Values estimated by a neural network for real and hypothetical materials.

According to ML-r2SCAN with hybrid band edges, a-Ta<sub>0.7</sub>Ho<sub>0.3</sub>O<sub>2.2</sub> on a 1L WSe<sub>2</sub> substrate (remark: a learned potential made the glass; this method failed a lab check; 4f levels left out) has an E<sub>c</sub>(insulator) - E<sub>c</sub>(semiconductor) of 0.82 eV.
According to ML-r2SCAN with hybrid band edges, a-Nb<sub>0.6</sub>Al<sub>0.4</sub>O<sub>2.1</sub> on a SiGe substrate (remark: a learned potential made the glass; this method failed a lab check) has an E<sub>c</sub>(insulator) - E<sub>c</sub>(semiconductor) of 0.77 eV.
At the ML-r2SCAN with hybrid band edges level, a-Y<sub>0.8</sub>La<sub>0.2</sub>O<sub>1.5</sub> on a Si substrate (remark: a learned potential made the glass; this method failed a lab check) shows an E<sub>c</sub>(insulator) - E<sub>c</sub>(semiconductor) of 1.67 eV.
According to ML-r2SCAN with hybrid band edges, a-Nb<sub>0.9</sub>Mg<sub>0.1</sub>O<sub>1.43</sub>N<sub>0.61</sub> on a 4H-SiC substrate (remark: a learned potential made the glass; this method failed a lab check) has an E<sub>c</sub>(insulator) - E<sub>c</sub>(semiconductor) of -0.74 eV.
At the ML-r2SCAN with hybrid band edges level, amorphous Nb0.8Ta0.2O2.5 on SiGe3 (remark: a learned potential made the glass; this method failed a lab check) shows an E<sub>c</sub>(insulator) - E<sub>c</sub>(semiconductor) of 0.68 eV.
At the ML-r2SCAN with hybrid band edges level, amorphous Mg0.9Ba0.1O1 on InAs (remark: a learned potential made the glass; this method failed a lab check) shows an E<sub>c</sub>(insulator) - E<sub>c</sub>(semiconductor) of 2.93 eV.
According to ML-r2SCAN with hybrid band edges, a-GaYO<sub>3</sub> on a GaN substrate (remark: a learned potential made the glass; this method failed a lab check) has an E<sub>c</sub>(insulator) - E<sub>c</sub>(semiconductor) of 0.98 eV.
According to ML-r2SCAN with hybrid band edges, amorphous Be0.9Hf0.1O1.1 on 4H-SiC (remark: a learned potential made the glass; this method failed a lab check) has an E<sub>c</sub>(insulator) - E<sub>c</sub>(semiconductor) of 1.82 eV.
At the ML-r2SCAN with hybrid band edges level, a-Hf<sub>0.8</sub>B<sub>0.2</sub>O<sub>1.9</sub> on a 1L WSe<sub>2</sub> substrate (remark: a learned potential made the glass; this method failed a lab check) shows an E<sub>c</sub>(insulator) - E<sub>c</sub>(semiconductor) of 1.55 eV.
According to ML-r2SCAN with hybrid band edges, amorphous Mg0.9Hf0.1O1.1 on monolayer WSe2 (remark: a learned potential made the glass; this method failed a lab check) has an E<sub>c</sub>(insulator) - E<sub>c</sub>(semiconductor) of 2.36 eV.
According to ML-r2SCAN with hybrid band edges, a-Al<sub>0.7</sub>In<sub>0.3</sub>O<sub>1.5</sub> on a 1L MoTe<sub>2</sub> substrate (remark: a learned potential made the glass; this method failed a lab check) has an E<sub>c</sub>(insulator) - E<sub>c</sub>(semiconductor) of 0.16 eV.
At the ML-r2SCAN with hybrid band edges level, a-La<sub>0.7</sub>Nb<sub>0.3</sub>O<sub>1.8</sub> on a GaN substrate (remark: a learned potential made the glass; this method failed a lab check) shows an E<sub>c</sub>(insulator) - E<sub>c</sub>(semiconductor) of 1.59 eV.
According to ML-r2SCAN with hybrid band edges, a-Hf<sub>0.6</sub>Si<sub>0.4</sub>O<sub>1.22</sub>N<sub>0.52</sub> on a SiGe<sub>3</sub> substrate (remark: a learned potential made the glass; this method failed a lab check) has an E<sub>c</sub>(insulator) - E<sub>c</sub>(semiconductor) of 2.16 eV.
At the ML-r2SCAN with hybrid band edges level, a-Si<sub>0.7</sub>Al<sub>0.3</sub>O<sub>1.35</sub>N<sub>0.34</sub> on a 1L MoSe<sub>2</sub> substrate (remark: a learned potential made the glass; this method failed a lab check) shows an E<sub>c</sub>(insulator) - E<sub>c</sub>(semiconductor) of 2.14 eV.
At the ML-r2SCAN with hybrid band edges level, a-Mg<sub>0.6</sub>Hf<sub>0.4</sub>O<sub>1.4</sub> on a 4H-SiC substrate (remark: a learned potential made the glass; this method failed a lab check) shows an E<sub>c</sub>(insulator) - E<sub>c</sub>(semiconductor) of 0.53 eV.
According to ML-r2SCAN with hybrid band edges, a-Dy<sub>0.8</sub>Y<sub>0.2</sub>O<sub>1.5</sub> on a GaN substrate (remark: a learned potential made the glass; this method failed a lab check; 4f levels left out) has an E<sub>c</sub>(insulator) - E<sub>c</sub>(semiconductor) of 1.25 eV.
At the ML-r2SCAN with hybrid band edges level, amorphous Ti0.8Nb0.2O2.1 on Ge (remark: a learned potential made the glass; this method failed a lab check) shows an E<sub>c</sub>(insulator) - E<sub>c</sub>(semiconductor) of 1.09 eV.
According to ML-r2SCAN with hybrid band edges, a-La<sub>0.8</sub>Ta<sub>0.2</sub>O<sub>1.7</sub> on a GaP substrate (remark: a learned potential made the glass; this method failed a lab check) has an E<sub>c</sub>(insulator) - E<sub>c</sub>(semiconductor) of 1.44 eV.
At the ML-r2SCAN with hybrid band edges level, a-Al<sub>0.5</sub>Zr<sub>0.5</sub>O<sub>1.5</sub>N<sub>0.17</sub> on a 1L MoTe<sub>2</sub> substrate (remark: a learned potential made the glass; this method failed a lab check) shows an E<sub>c</sub>(insulator) - E<sub>c</sub>(semiconductor) of 1.37 eV.
According to ML-r2SCAN with hybrid band edges, a-Mg<sub>0.8</sub>Ga<sub>0.2</sub>O<sub>1.1</sub> on a GaN substrate (remark: a learned potential made the glass; this method failed a lab check) has an E<sub>c</sub>(insulator) - E<sub>c</sub>(semiconductor) of 0.73 eV.
At the ML-r2SCAN with hybrid band edges level, a-TiTe<sub>1.45</sub>N<sub>0.36</sub> on a GaN substrate (remark: a learned potential made the glass; this method failed a lab check) shows an E<sub>c</sub>(insulator) - E<sub>c</sub>(semiconductor) of 0.73 eV.
At the ML-r2SCAN with hybrid band edges level, a-SnO<sub>2</sub> on a Ge substrate (remark: a learned potential made the glass; this method failed a lab check) shows an E<sub>c</sub>(insulator) - E<sub>c</sub>(semiconductor) of -0.76 eV.
According to ML-r2SCAN with hybrid band edges, a-Nb<sub>0.5</sub>Zr<sub>0.5</sub>O<sub>1.64</sub>N<sub>0.41</sub> on a 1L MoS<sub>2</sub> substrate (remark: a learned potential made the glass; this method failed a lab check) has an E<sub>c</sub>(insulator) - E<sub>c</sub>(semiconductor) of 0.59 eV.
At the ML-r2SCAN with hybrid band edges level, a-La<sub>2</sub>Si<sub>2</sub>O<sub>7</sub> on an InP substrate (remark: a learned potential made the glass; this method failed a lab check) shows an E<sub>c</sub>(insulator) - E<sub>c</sub>(semiconductor) of 3.34 eV.